Read every value below as a machine-learned estimate of what the stated method would give, not as a calculation or measurement. Some random noise has been added.

Estimated HSE06 | Al on Zn's site next to Re on Zn's site in zinc-blende ZnS (F-43m) | Eb (neutral pair from neutral constituents, energy released on pairing) | about 0.6 eV
The estimated r2SCAN number for the segregation energy per atom (most stable interface position minus a position inside the semiconductor) of chromium at an interstitial site at the Si(001) face beneath a layer of a-Ta₀.₇Ga₀.₃O₂.₂ (remark: an idealized interface; a learned potential made the glass) is about -0.7 eV.
The estimated HSE06 functional places the association energy (neutral pair from neutral constituents, > 0 is attractive) for Ti_i-Pt_i in ZnSe at 1.6 eV.
Modelling a-Si₀.₉Ge₀.₁O₂ on Si(001) with the Ge_Si substitutional defect at the interface (remark: an idealized interface; a learned potential made the glass) with estimated r2SCAN, one finds that the segregation energy per atom (most stable interface position minus a position inside the semiconductor) is -0.32 eV.
In the case of a film of Pd(001) on RuO₂(100) with sulfur at a dose of 8.4e14 cm^-2 at the interface (remark: not checked against measurements), the impurity-modified work of separation from estimated r2SCAN is 0.47 J/m2.
[estimated HSE06] The total association energy (energy released when the vacancy and all dopants come together, all species neutral) for a monovacancy with two Ga and one Se substituted in its first shell in Si is 5.6 eV.
Estimated pairing energy for neutral defects (> 0 is attractive) for the C–Co complex (C$_\text{O}$–Co$_\text{i}$) in rutile SnO$_{2}$ (P4$_{2}$/mnm, no. 136) (estimated HSE06): 3.3 eV.
Estimated HSE06 | the Cr_i defect attached to a vacant site bordered by two Se in substitutional positions in diamond-cubic germanium (#227) | capture energy (drop in energy on adding one neutral interstitial to the neutral cluster) | 2.6 eV
What does estimated r2SCAN give for the work of separation (relaxed separated slabs minus the joined interface, per unit area, with the impurity on its preferred side) of the Sn(100)/AlF₃(01-12) interface after the addition of manganese impurities at 7.3e14 cm⁻² (remark: not checked against measurements)? 0.2 J/m2.
Estimated r2SCAN predicts the solute segregation energy (energy with the dopant at its preferred interface site less that with it in the semiconductor) for the RhSi/Si(110) heterointerface hosting an interstitial oxygen atom (remark: an idealized interface) to be about -0.83 eV.
The estimated r2SCAN data give the relaxed separation energy per unit area for WO₃(010) covered first with hydrogen at 0.59 monolayer coverage and then with Rh(111) (remark: not checked against measurements) as 0.5 J/m2.
Method: estimated r²SCAN+rVV10; property: relaxed separation work; structure: MoN-terminated MoN(11-20) coated with Bi(0001), with nitrogen at 1.71 monolayer coverage at the boundary (remark: this method has passed no lab check, and failed one on pairs that react); value: 0.6 J/m2.
Checked the estimated r2SCAN interfacial segregation energy for one manganese atom in an interstitial position at the interface of Ge(001) with an overlayer of a-TiZrO₄ (remark: an idealized interface; a learned potential made the glass) and got about -1.32 eV.
[estimated r2SCAN] The minimum segregation energy (interface minus semiconductor interior, at the most favourable site) for Pt₂Sn₃ (relaxed from COD 1522860) on Si(001) with selenium on the Si sublattice at the interface (remark: an idealized interface) is -1.6 eV.
Our estimated r²SCAN+rVV10 estimate of the relaxed interfacial work of separation for Ti-terminated Ti₅Si₃(0001) covered first with boron at a coverage of 2/3 ML and then with W(110) (remark: this method has passed no lab check, and failed one on pairs that react) is 5.4 J/m2.
Evaluating the interfacial work of separation (both surfaces relaxed, impurity retained by the one that binds it more strongly) for an overlayer of Au(001) on C-terminated WC(0001) with 10.3 oxygen atoms per square nanometre at the buried interface (remark: not checked against measurements) with estimated r2SCAN gives 0.3 J/m2.
The estimated r2SCAN functional places the dopant segregation energy (best interface site relative to the semiconductor interior, negative if the interface is preferred) for substitutional selenium on the Si site at the buried interface of NiB (relaxed from COD 9008947)-covered Si(001) (remark: an idealized interface) at -1.7 eV.
The estimated HSE06 functional places the binding energy (positive if they attract) (between neutral defects) for a S interstitial defect adjacent to a W interstitial defect (Sᵢ–Wᵢ) in zinc selenide at about 2.4 eV.
